Learned estimates of DFT results (not calculations)

Q: What does ML-DFT (r2SCAN) give for amorphous calcium-zirconium-titanium (61 at.% Ca, 22 at.% Zr and 17 at.% Ti) (remark: a learned potential made the glass)?
A: The mass density is 2.53 g/cc.

Task: estimate the ML-r2SCAN+rVV10 result for amorphous Ge/Zr-doped ZnO (9 cation % Ge and 7 cation % Zr) (remark: a learned potential made the glass).
Answer: mass density 5.43 g/cc

Task: estimate the ML-DFT (r2SCAN) result for amorphous molybdenum-boron-phosphorus (36 at.% Mo, 46 at.% B and 18 at.% P) (remark: a learned potential made the glass).
Answer: mass density 6.73 g/cc

Q: What does ML-r2SCAN+rVV10 give for amorphous Si₂₉.₃Ba₁₁.₄O₃₈N₂₁.₄ (remark: a learned potential made the glass)?
A: The mass density is 3.67 g/cc.